At the ML-DFT-r2SCAN level, LiMgGdO3 (Cmcm) shows an electron effective mass of 1.0 m_e.
According to ML-HSE06 + spin-orbit coupling, the Zn0.5625Cd0.4375S/In0.25Al0.75As0.125Sb0.875 interface, pseudomorphic on In0.55Ga0.45As(001) (remark: this method failed a lab check) has a hole barrier from the first layer into the second of -1.8 eV.
At the ML-DFT-HSE06 level, CaZnCr3P2O13 (P21) shows an electronic permittivity of 3.6.
According to ML-r2SCAN+rVV10, glassy ZnO–In2O3–MgO (85.1 mol% ZnO, 6.4 mol% In2O3, 8.5 mol% MgO) (remark: a learned potential made the glass) has a density of 5.6 g/cm³.
According to ML-r2SCAN+rVV10 with HSE06 band edges, Ccce AuSn4(110) on P42/nmc ZrO2(100), fit 2 (remark: this method failed a lab check) has an electron barrier of 1.7 eV.
According to ML-r2SCANh, Cs6Ca3Cl14 (P3) has a formation energy of -2.4 eV/atom.
According to ML-DFT-r2SCAN, YCoZn(0 2 1) (Pnma) has an adsorption energy of C by r2SCAN of 1.7 eV.
At the ML-r2SCAN+rVV10 level, CuRuO5(0 1 0) (C2/c) shows a work function of 6.7 eV.